## monolayer Bi2Se3 on VTe2
ML-r²SCAN+rVV10 results
unrelaxed work of separation: 0.26 J/m²

## monolayer SnS/Bi(0001)
ML-r²SCAN+rVV10 results
unrelaxed work of separation: 0.38 J/m²

## monolayer WSe$_2$/AuAl$_2$(111)
ML-r²SCAN+rVV10 results
unrelaxed work of separation: 0.49 J/m²

## monolayer MoSSe (S side down)/Ir(111)
ML-r²SCAN+rVV10 results
unrelaxed work of separation: 1.41 J/m²

## monolayer antimonene on Bi(01-12)
ML-r²SCAN+rVV10 results
unrelaxed work of separation: 0.34 J/m²

## monolayer SnSe/Ir(111)
ML-r²SCAN+rVV10 results
unrelaxed work of separation: 1.81 J/m²

## monolayer PbI2 on Ti2CCl2
ML-r²SCAN+rVV10 results
unrelaxed work of separation: 0.19 J/m²

## monolayer MoSi$_2$N$_4$/Rh(110)
ML-r²SCAN+rVV10 results
unrelaxed work of separation: 0.82 J/m²